However they are worded, all statements below give machine-learned estimates of the named method's results, not calculations or measurements. Some random noise has been added.

ML-r2SCAN predicts the work of separation for In(101) on NiSi(011) (MnP structure) with 5.0 atoms of F per square nanometre where the two meet (remark: not checked against measurements) to be 0.7 J/m².
The ML-r2SCAN prediction for the relaxed work of adhesion of an interface holding 1.1e15 atoms/cm² of C between Rh(001) and polar orthorhombic hafnia-type ZrO2(100) (remark: not checked against measurements) is 0.55 J/m².
ML-r2SCAN+rVV10 | the TiN(001)/Al-ended Ti2AlC(0001) (211 MAX structure) interface after the addition of 0.59 ML of Cl (remark: this method has passed no lab check, and failed one on pairs that react) | separation energy per unit area (after relaxation, impurity kept on the side that minimizes the energy) | about 1.3 J/m2
The ML-r2SCAN+rVV10 result for the interfacial work of separation (both surfaces relaxed, impurity retained by the one that binds it more strongly) of Cu(111)/N-ended tungsten carbide-type TaN(10-12) with O at an areal density of 9.7 nm^-2 between film and substrate (remark: this method has passed no lab check, and failed one on pairs that react) is 0.8 J/m2.
For reference, the ML-r2SCAN+rVV10 relaxed work of adhesion for an interface holding 12.9 atoms of O per square nanometre between Cu(111) and MnP-type NiSi(011) (remark: this method has passed no lab check, and failed one on pairs that react) is about 1.3 J/m².
